Estimated by a model fitted to DFT

Compound; Space group; System; Functional; Remark; Result
zinc-blende ZnSe; -; nearest-neighbor pair of interstitial hydrogen and a B_Zn substitution; ML-predicted HSE06; shallow levels aren't counted; transition level above valence band (+2/0) 1.04 eV
SiC; -; Ta_int [+1], 4H; ML-predicted r2SCAN; -; rate-limiting migration barrier 2.2 eV
zinc-blende GaAs; -; nearest-neighbor pair of a Li atom at an interstitial site and an extra, interstitial Cu atom; estimated HSE06; shallow levels aren't counted; position of the +2/0 level above the VBM 0.96 eV
bulk 2H-MoS2; -; B replacing a Mo atom next to a K_i interstitial; surrogate HSE06; shallow levels aren't counted; thermodynamic 0/-1 level above the valence band 0.29 eV
diamond; -; complex of N occupying one C site and one Ni atom in an interstitial position at nearest-neighbour separation; ML-predicted HSE06; shallow levels aren't counted; ε(+2/+1) − E_V 0.36 eV
zircon, ZrSiO4; -; Ga on the Zr sublattice paired with one B atom in place of a host Zr atom at nearest-neighbour distance; surrogate HSE06; -; binding energy of the complex formed via B_Zr(+1) + Ga_Zr(0) → B_Zr–Ga_Zr(+1) 1.04 eV
wurtzite BeO; -; C occupying one Be site as a nearest neighbour of an extra H atom between lattice sites; ML-predicted HSE06; -; energy lowering upon pairing, C_Be(+2) + H_i(+1) → C_Be–H_i(+3) -0.98 eV
cubic BAs; -; As on B's site next to interstitial K; ML-predicted HSE06; -; energy lowering upon pairing, As_B(0) + K_i(+1) → As_B–K_i(+1) 0.4 eV
c-In2O3; -; S on O's site next to S on O's site; ML-estimated HSE06; shallow levels aren't counted; ε(+2/0) − E_V 1.95 eV
w-AlN; -; O atom occupying a N site next to a Mn_i interstitial; ML-estimated HSE06; -; binding energy for all-neutral constituents 1.22 eV
sapphire (Al2O3); -; Te_O substitutional defect with Na at an interstitial site as its nearest neighbour; ML-predicted HSE06; -; reaction energy gain for Te_O(+3) + Na_i(+1) → Te_O–Na_i(+4) -0.62 eV
anatase TiO2; -; O on Ti's site next to Zn on Ti's site; ML-predicted HSE06; -; binding energy (Fermi level at the host's own trapped hole's level) 0.62 eV
zinc-blende AlAs; -; Mn on the Al sublattice next to Si on the As sublattice; ML-predicted HSE06; -; pair binding energy (Mn_Al(0) + Si_As(-1) → Mn_Al–Si_As(-1)) 0.23 eV
rutile GeO2; -; V_O-Mn_i pair; surrogate HSE06; -; binding energy (Fermi level at mid-gap) 0.1 eV
HfSiO4; -; W_int^+3, zircon-type; ML-estimated HSE06; -; migration barrier 1.12 eV
2H-WS2; P63/mmc; complex of Mn on the W site and a Cl atom at an interstitial site; surrogate HSE06; shallow levels aren't counted; ε(0/-1) above the valence band maximum 1.43 eV